# Approximate values from a learned model for known or invented materials (not first-principles results)

When monoclinic HfO(SeO3) [C2/c] is calculated with ML-DFT (r2SCAN) (remark: without LO-TO splitting), the top zone-centre optical mode is 902 cm^-1.
We ran ML-r2SCAN+rVV10 on F-43m InP(110) covered by P6_3/mmc Hf(0001) (remark: this method failed a lab check) and found that its work of separation per unit area is 2.76 J m-2.
When PtIn2/BP(110) is calculated with ML-DFT (r2SCAN), the interfacial energy is 1.92 J m-2.
We ran ML-DFT (r2SCAN) on the (110) surface of B2CTe [I-42d] and found that its surface energy σ is 0.84 J m-2.
We ran ML-hybrid DFT (HSE06) on the triclinic CuSnF6(01-1) surface [P-1] (from the bulk band edges) and found that its ionisation energy is 10.20 eV.
We ran ML-HSE06 with spin–orbit coupling on an AlSb/AlxGa1−xAs (x = 0.25) heterostructure on a (001) GaAs substrate (remark: this method failed a lab check) and found that its band offset CBM(Al0.25Ga0.75As) − CBM(AlSb) is 0.22 eV.
When a P-3m1 Cs2PtC2(10-10)/R-3m Sr2NI(0001) junction is calculated with ML-r2SCAN+rVV10 with HSE06 band edges, the band offset VBM(Cs2PtC2) − VBM(Sr2NI) is 2.59 eV.
We ran ML-r2SCAN+rVV10 on the 1L Bi2Se3/TiC(100) interface and found that its unrelaxed work of adhesion is 0.43 J m-2.
When LaZrN2 [R-3m] is calculated with ML-DFT-PBEsol, the intrinsic resistivity at 300 K is 19.4 μΩ-cm.
We ran ML-DFT (r2SCAN) on tetragonal CoBe2Si3 [I4cm] and found that its formation energy is -0.01 eV/atom.
When Ta0.72Nb0.25Te0.03O2.485 glass is calculated with ML-r2SCAN with HSE06's shift (remark: a learned potential made the glass; this method failed a lab check), the predicted E_Tauc is 4.36 eV.
We ran ML-HSE06 on a learned potential's paths on Cu migration by the interstitial mechanism in Cu2InAlTe4 [I-42m] (charge: 1, path: the easiest) and found that its diffusion barrier is 0.17 eV.
When Sn0.74Zn0.15Ge0.11O1.85 glass is calculated with ML-DFT (r2SCAN) (remark: a learned potential made the glass), the DC dielectric constant is 14.2.
We ran ML-DFT (r2SCAN) on Sr14Ca6Sc9Pt6 [Cmmm] and found that its K_0 is 23.0 GPa.
When P-3m1 SnS2(0001) covered by F-43m GaP(110) is calculated with ML-r2SCAN+rVV10 (remark: this method failed a lab check), the work of separation per unit area is 0.23 J m-2.
When Ta on Sn's site in Sn(IO3)4 [P-1] is calculated with ML-r2SCAN+rVV10 with HSE06 band edges (remark: further charges may be stable), the E(-/0) - E_VBM is 3.02 eV.